The numbers that follow are not calculations or measurements: all are machine-learned estimates of what the specified method would give. Some random noise has been added.

Within ML-predicted HSE06, the pairing energy (isolated neutral defects minus neutral pair, positive if bound) for S occupying one N site as a nearest neighbour of Au at a site normally held by Al in wurtzite AlN comes to 4.53 eV.
If ML-predicted r2SCAN is used for the Zn(0001)/anti-CdI2-type Ta2C(01-12) boundary decorated with 4.4 Cr atoms per square nanometre (remark: not checked against measurements), the resulting work of separation (relaxed separated slabs minus the joined interface, per unit area, with the impurity on its preferred side) is about 3.31 J/m2.
Going by ML-predicted HSE06, the pair stabilization energy (energy saved by combining two neutral defects into a neutral complex) for Sn substituting for Mo and a single Mn adatom in adjacent positions in the monolayer MoS2 lattice should be about 2.94 eV.
With ML-predicted r2SCAN+rVV10, the relaxed work of separation (impurity left on the energetically preferred surface) for Fe(110) on Pt-ended delafossite-type PtCoO2(0001) with 8.8e14 H atoms per square centimetre trapped beneath the film (remark: this method has passed no lab check, and failed one on pairs that react) is about 4.0 J/m2.
Modelling the Zr-on-Sn substitution directly beside Mg substituting for Sn in SnO (P4/nmm) with ML-predicted HSE06, one finds that the binding energy (cost of moving the two defects far apart, all species neutral) is -0.09 eV.
For Ru(0001)/B-ended ScB2(11-21) (aluminium diboride structure) with O at a coverage of 0.60 ML between film and substrate (remark: this method has passed no lab check, and failed one on pairs that react), the ML-predicted r2SCAN+rVV10 work of separation is 1.5 J/m2.
Density functional theory with ML-predicted r2SCAN puts the bulk-to-interface segregation energy for an interstitial Cl atom at the interface that Si(001) forms with Sb (arsenic type) (remark: an idealized interface) at -4.55 eV.
If you need the complex binding energy (sum of the two neutral formation energies minus that of the neutral pair) for the Ge-on-Hf substitution in the first coordination shell of C at an interstitial site in HfZrO4, ML-predicted HSE06 gives 2.19 eV.
